ML-r2SCAN predicts that Au2B2SeS3 (space group C2, no. 5) has a polaron binding energy for holes of 11.8 meV.
ML-r2SCAN+rVV10 and r2SCAN predicts that GaBePS (space group R3m, no. 160) has a polaron binding energy for holes of 21.7 meV.
ML-r2SCAN+rVV10 and r2SCAN gives NaGeCl3 (space group R3m, no. 160) a polaron binding energy for holes of 102 meV.
ML-r2SCAN+rVV10 and r2SCAN predicts that AgCd2InO4 (space group Cm) has a polaron binding energy for holes of 95 meV.
ML-r2SCAN+rVV10 and r2SCAN gives ZrCu4Te4 (space group I-42m, no. 121) a polaron binding energy for holes of 2.75 meV.
ML-r2SCAN+rVV10 and r2SCAN predicts that Bi2ScLuS6 (space group P1, no. 1) has a polaron binding energy for holes of 54 meV.
ML-r2SCAN predicts that InBi2N3 (space group Cc) has a polaron binding energy for holes of 45 meV.
ML-r2SCAN+rVV10 and r2SCAN gives Zn2Ge2S6 (space group R-3) a polaron binding energy for holes of 52 meV.